Learned estimates of DFT results for real and hypothetical materials:

β-Zr2N2S (0001)/rhombohedral YOF (0001) / ML-r²SCAN+rVV10 with HSE06 band edges / ΔEv (film relative to the substrate): 2.35 eV
CaLaV2Zn4Ga (Amm2, no. 38) / ML-r2SCAN meta-GGA / plasma energy: 1.91 eV
AgZn2AlSe3S (Cm), (011) surface, from the bulk band edges / ML-r²SCAN+rVV10 / IP: 5.89 eV
a-Nb0.72Hf0.16Al0.07La0.05O1.033N0.845 / ML-r²SCAN+rVV10 (remark: a learned potential made the glass) / per-atom formation energy: -2.25 eV per atom
In3AsS3 (R3m, no. 160) / ML-r2SCAN meta-GGA / shear modulus: 18.0 GPa
a-(SiO2)0.68(TiO2)0.32 / ML-r2SCAN meta-GGA (remark: a learned potential made the glass) / dielectric constant κ (static): 6.37
GaTaF6 (P1, no. 1) / ML-r²SCAN0 / high-frequency dielectric constant: 2.33
amorphous Te52Ta18La16Bi14 oxide / ML-r²SCAN+rVV10 (remark: a learned potential made the glass) / Young's modulus of elasticity: 51.3 GPa
MnGaSe3 (Pnma, no. 62), (211) face / ML-r2SCAN meta-GGA / work function Φ: 5.46 eV
CuSbS2 (Cc), Sb migration by the interstitial mechanism, charge: 3, path: the easiest / ML-r²SCAN+rVV10 on a learned potential's paths / activation barrier for hopping: 0.40 eV
Ba2BeSb2 (C222, no. 21) / ML-r²SCAN+rVV10 / shear modulus: 19.4 GPa
a-Ge7Se65S28 / ML-r²SCAN+rVV10 (remark: a learned potential made the glass) / per-atom formation energy: 0.04 eV per atom
WRe4OsC3 (P42mc, no. 105), (113) face / ML-r2SCAN meta-GGA / work function Φ: 4.86 eV
β-AlGaO3/β-AlIn0.5Ga0.5O3, strained to β-Ga2O3 (001) / an ML model of a dielectric-dependent hybrid + spin-orbit coupling (remark: this method failed a lab check) / ΔEv (first layer relative to the second layer): -0.17 eV
Ba12Cd3NiPt6Au6 (Immm), (110) surface / ML-r2SCAN meta-GGA / γ_surf: 0.49 J/m2
cubic NiAl (110) on a tetragonal CuInSe2 (110) substrate / ML-r²SCAN+rVV10 (remark: this method failed a lab check) / work of separation: 1.25 J/m2
Ba2YZn6Co3Ag6 (P-43n) / ML-r2SCAN meta-GGA / predicted energy gap: 0.00 eV
tetragonal HfH2 (112) on a zinc-blende BeTe (110) substrate / ML-r²SCAN+rVV10 (remark: this method failed a lab check) / work of separation: 1.07 J/m2
Mg3Cd3Hg2Te2S6 (P-1, no. 2) / ML-r²SCAN+rVV10 / predicted energy gap: 1.34 eV
Mg3Mn13O16 (Pmm2, no. 25), temperature: 300 / ML-r2SCAN meta-GGA / Tr(κL)/3 of the isotopically pure material at 300 K (BTE, r2SCAN functional): 8.9 W/m-K
K2TiS3 (P21/c, no. 14) / ML-r²SCAN+rVV10 / effective mass of a hole (m*h): 1.61 m_0
WTi deposited on amorphous SiO2 / ML-r2SCAN meta-GGA (remark: a learned potential made the glass; this method failed a lab check) / effective work function (EWF): 3.83 eV
crystalline BaWN2 on amorphous ZrO2 with 4.5 O/nm² between them / ML-r2SCAN meta-GGA (remark: a learned potential made the glass; this method failed a lab check) / effective work function (EWF): 3.74 eV
amorphous La0.6Si0.4O1.46N0.16 on GaN / ML-r²SCAN with hybrid band edges (remark: a learned potential made the glass; this method failed a lab check) / conduction band offset (CBO, the insulator minus the semiconductor): 2.30 eV